Throughout this document, values are a machine-learned model's estimates of what the named functional would produce, not calculations or measurements. Some random noise has been added.

According to ML-r2SCAN, the dopant segregation energy (positive if the dopant prefers the semiconductor interior to every interface site) for NbGe2 on Si(110) with C on a host lattice site at the interface (remark: an idealized interface) equals -0.8 eV.
The table lists the ML-r2SCAN interface segregation energy (referenced to the dopant inside the semiconductor, negative if the best interface site attracts it) for substitutional N placed at the ZrSi2 (C49)-on-Ge(110) interface (remark: an idealized interface) as -3.0 eV.
If ML-r2SCAN is used for Se occupying one Ge site at an interface site in the amorphous La0.6Al0.4O1.5/Ge(001) stack (remark: an idealized interface; a learned potential made the glass), the resulting segregation energy (minimum dopant energy over interface sites minus its energy within the semiconductor) is -1.15 eV.
As for an interstitial Ni atom in the interfacial region of Pd2As/Si(001) (remark: an idealized interface), the interface segregation energy (referenced to the dopant inside the semiconductor, negative if the best interface site attracts it) with ML-r2SCAN comes out at -0.89 eV.
For reference, the ML-r2SCAN segregation energy (final minus initial energy as the dopant leaves the semiconductor interior for the best interface site) for the Zn interstitial placed at the Zr2Cu (relaxed from COD 1524981)-on-Si(111) interface (remark: an idealized interface) is about -2.27 eV.
